Predictions of a model fitted to DFT for materials that may not exist (not first-principles results):

With ML-r²SCAN+rVV10, we obtain for Sb32Ge16S46In6 glass (remark: a learned potential made the glass) a density of 4.41 g/cm³.
With ML-r²SCAN+rVV10, we obtain for 68.4Al2O3-24.6TiO2-7Ta2O5 glass (mol%) (remark: a learned potential made the glass) a density of 3.89 g/cm³.
With ML-r²SCAN+rVV10, we obtain for 69.3SiO2-15.7Li2O-15B2O3 glass (mol%) (remark: a learned potential made the glass) a density of 2.20 g/cm³.
Calculations on Ge14As8S60Se18 glass with ML-r²SCAN+rVV10 (remark: a learned potential made the glass) yield a density of 2.91 g/cm³.
Calculations on amorphous Mo88Mg12 oxide with ML-r²SCAN+rVV10 (remark: a learned potential made the glass) yield a density of 4.57 g/cm³.
Calculations on Si0.79Hf0.21O0.938N0.708 glass with ML-r²SCAN+rVV10 (remark: a learned potential made the glass) yield a density of 4.20 g/cm³.
With ML-r²SCAN+rVV10, we obtain for 72.3HfO2-21.3ZrO2-6.4Lu2O3 glass (mol%) (remark: a learned potential made the glass) a density of 8.68 g/cm³.
With ML-r²SCAN+rVV10, we obtain for Si0.7Na0.3O1.287N0.175 glass (remark: a learned potential made the glass) a density of 2.42 g/cm³.
With ML-r²SCAN+rVV10, we obtain for In16Se68S16 glass (remark: a learned potential made the glass) a density of 4.45 g/cm³.
With ML-r²SCAN+rVV10, we obtain for 99SnO2-1Ta2O5 glass (mol%) (remark: a learned potential made the glass) a density of 6.59 g/cm³.
Calculations on 85.7GeO2-7.4Nb2O5-6.9Bi2O3 glass (mol%) with ML-r²SCAN+rVV10 (remark: a learned potential made the glass) yield a density of 4.32 g/cm³.
Calculations on non-crystalline Fe73Si17Ti10 with ML-r2SCAN (remark: a learned potential made the glass) yield a density of 6.76 g/cm³.
Calculations on amorphous Al37In36Sb27 oxide with ML-r²SCAN+rVV10 (remark: a learned potential made the glass) yield a density of 5.51 g/cm³.
With ML-r²SCAN+rVV10, we obtain for amorphous Al46Co27W27 oxide (remark: a learned potential made the glass) a density of 4.89 g/cm³.
With ML-r²SCAN+rVV10, we obtain for 33Nb2O5-26.6La2O3-23.9Al2O3-16.5TiO2 glass (mol%) (remark: a learned potential made the glass) a density of 4.89 g/cm³.
Calculations on 64HfO2-28SiO2-8TiO2 glass (mol%) with ML-r²SCAN+rVV10 (remark: a learned potential made the glass) yield a density of 6.90 g/cm³.
Calculations on Ga31Te57Se12 glass with ML-r²SCAN+rVV10 (remark: a learned potential made the glass) yield a density of 5.28 g/cm³.
With ML-r²SCAN+rVV10, we obtain for amorphous Sb55Ca25B15Y5 oxide (remark: a learned potential made the glass) a density of 4.78 g/cm³.
Calculations on non-crystalline Co54Ca26Ti20 with ML-r2SCAN (remark: a learned potential made the glass) yield a density of 4.70 g/cm³.
Calculations on amorphous Zr77Al19Co4 oxynitride with 41% N with ML-r²SCAN+rVV10 (remark: a learned potential made the glass) yield a density of 5.23 g/cm³.
Calculations on amorphous Ti73Lu18Ni9 oxide with ML-r²SCAN+rVV10 (remark: a learned potential made the glass) yield a density of 5.17 g/cm³.
With ML-r²SCAN+rVV10, we obtain for 28.2In2O3-55.1ZnO-16.7SnO2 glass (mol%) (remark: a learned potential made the glass) a density of 6.43 g/cm³.
Calculations on Y52Si22N26 glass with ML-r2SCAN (remark: a learned potential made the glass) yield a density of 4.60 g/cm³.
Calculations on amorphous Si68Ir32 oxynitride with 54% N with ML-r²SCAN+rVV10 (remark: a learned potential made the glass) yield a density of 5.04 g/cm³.
Calculations on 86.9Al2O3-13.1PbO glass (mol%) with ML-r²SCAN+rVV10 (remark: a learned potential made the glass) yield a density of 3.67 g/cm³.
Calculations on 76.7SiO2-11.1B2O3-12.2ZrO2 glass (mol%) with ML-r²SCAN+rVV10 (remark: a learned potential made the glass) yield a density of 2.44 g/cm³.
With ML-r²SCAN+rVV10, we obtain for Ge36S37Te27 glass (remark: a learned potential made the glass) a density of 4.08 g/cm³.
Calculations on amorphous Sn87Ti13 oxide with ML-r²SCAN+rVV10 (remark: a learned potential made the glass) yield a density of 6.27 g/cm³.
Calculations on 40.7In2O3-28.8Nb2O5-30.5SnO2 glass (mol%) with ML-r²SCAN+rVV10 (remark: a learned potential made the glass) yield a density of 6.05 g/cm³.
With ML-r²SCAN+rVV10, we obtain for amorphous Zr54Sc30Nb16 oxynitride with 43% N (remark: a learned potential made the glass) a density of 5.11 g/cm³.
Calculations on amorphous Sb4Ge82Te14 with ML-r²SCAN+rVV10 (remark: a learned potential made the glass) yield a density of 5.39 g/cm³.
Calculations on amorphous Bi30As21Se49 with ML-r²SCAN+rVV10 (remark: a learned potential made the glass) yield a density of 5.85 g/cm³.